Estimated by a model fitted to DFT

Calculations on Li$_{i}$-Lu$_{Hf}$ in o-hafnium dioxide (Pca2$_{1}$) with ML-estimated HSE06 yield a binding energy (neutral defects, positive means attraction) of 5.3 eV. With ML-HSE06, we obtain for K$_{Al}$-Ga$_{Al}$ in alpha-aluminium oxide (R$\bar{3}$c) a binding energy (Ga$_{Al}$ (q = 0) + K$_{Al}$ (q = +1) ⇌ (Ga$_{Al}$-K$_{Al}$) (q = +1), positive means attraction) of 0.31 eV. With estimated HSE06, we obtain for Lu$_{C}$-As$_{C}$ in 4H-carborundum (P6$_{3}$mc) a binding energy (Fermi energy at mid-gap, positive means attraction) of 0.24 eV.